Machine-learning estimates, not calculations

LiTaO3, diffusing Sb interstitials in the +3 charge state, rhombohedral; estimated r2SCAN; migration barrier: 1.97 eV
cuprite Cu2O, Li on Cu's site next to interstitial H; ML-HSE06; binding energy for E_F pinned at the conduction band's bottom: 0.21 eV
SiGe, ordered as zinc blende (the real alloy is random), arsenic atom occupying a silicon site next to sulfur substituting for germanium; ML-estimated HSE06 (remark: shallow levels aren't counted); +1/0 ionization level above the VBM: 0.99 eV
GaN in P63mc, Se substituting N and migrating via a N vacancy in charge state 0, wurtzite; estimated HSE06; energy barrier for diffusion (excluding formation): 4.71 eV